Calculated results with some random noise added

bixbyite indium sesquioxide in Ia-3, #206, complex formed by an O self-interstitial and Ga on the In site by approximate HSE06 → complex binding energy (positive = bound) for neutral defects 0.36 eV
zircon-type ZrSiO4 in I4_1/amd, #141, migration of the Ni interstitial, q = +2, unpaired electrons: 2 by approximate r²SCAN → migration barrier along [0 0 1] 0.66 eV
cuprite (dicopper oxide), complex formed by Mg on the Cu site and Cl on the O site by approximate HSE06 (remark: Cl_O–Mg_Cu can rearrange into a lower defect) → complex binding energy (positive = bound) for (Cl(O)–Mg(Cu))^{+} from Cl(O)^{0} + Mg(Cu)^{+} 0.62 eV
baddeleyite-type hafnium dioxide, complex formed by Ta on the Hf site and N on the O site by approximate HSE06 (remark: N_O–Ta_Hf(+6) has rearranged away from the named sites; N_O–Ta_Hf(+6) may not be converged; the host may rearrange around N_O–Ta_Hf(+5)) → (6+/5+) CTL above the VBM 0.44 eV
c-silicon, complex formed by a H interstitial defect and a substitutional Ag atom by approximate HSE06 → (+/0) CTL above the VBM -0.15 eV
rutile stannic oxide in P4_2/mnm, #136, migration of the Mo interstitial, q = +3, unpaired electrons: 3 by approximate HSE06 (remark: At the lowest form or the saddle a carrier is only weakly bound, and spreads over much of the supercell; If the spin changes on the way, to 1 unpaired electrons, the barrier in r2SCAN could be as low as 1.38 eV; If the spin changes on the way, to 1 unpaired electrons, the barrier in HSE06 could be as low as 1.51 eV) → migration barrier along [1 0 0] 1.51 eV
bixbyite yttrium(III) oxide in Ia-3, #206, migration of the Sb interstitial, q = +5 by approximate HSE06 (remark: r2SCAN's barrier changed by -0.42 eV from the smaller supercell to the larger, so it may not be converged in the cell's size; In r2SCAN a form with the displaced host atom further from the guest, or the host further rearranged, lies up to 0.3 eV below the lowest compact form) → migration barrier for 3D percolation 2.1 eV
2H-MoS2 in P63/mmc, Ta on Mo's site next to a vacancy of S by approximate HSE06 → complex binding energy (positive = bound) for neutral defects 0.45 eV
corundum (aluminium oxide), complex formed by the Al vacancy and Mg on the Al site by approximate HSE06 (remark: Mg_Al–v_Al can rearrange into a lower defect; v_Al can rearrange into a lower defect) → complex binding energy (positive = bound) for (Mg(Al)–V(Al))^{-} from Mg(Al)^{-} + V(Al)^{0} 0.15 eV
zinc-blende indium(III) phosphide in F-43m, #216, migration of the Fe interstitial, q = +2, unpaired electrons: 4 by approximate r²SCAN → migration barrier for 3D percolation 0.56 eV
α-quartz silicon dioxide in P3_221, #154, migration of the Na interstitial, q = +1 by approximate r²SCAN → migration barrier along [0 0 1] 0 eV
beta-Ga2O3 in C2/m, Si on Ga's site next to interstitial H by approximate HSE06 → complex binding energy (positive = bound) for neutral defects 0.41 eV